Learned estimates of DFT results for known or invented materials (not simulated directly)

Calculations on the (11-22) surface of Fe7P4 [P-6m2] with ML-r2SCAN yield a work function of 4.50 eV.